Estimated by a model fitted to DFT

Calculations on SrSn (010) on top of Si (111) with ML-predicted r²SCAN+rVV10 (remark: this method failed a lab check: work of separation) yield a work of separation (WoS) of 1.5 J/m^2.